Estimates, from a fitted model

For each compound: ML-estimated highest Γ-point phonon frequency [cm-1]; ML-estimated bulk modulus B [GPa]
Cd(ClO₃)₂ (P2₁2₁2₁): 1100 19.8
BaNa₂Bi₂O₅: 590 43.0
AgYF₄: 430 87
Ag2CdGeO4: 750 87
CsMn₂Br₅: 220 13.6
RbTmSe₂: 180 41.1
La0.4Gd0.6Ni0.78Ge2.08: 270 97
Mn0.29Fe0.71CO3: 1500 110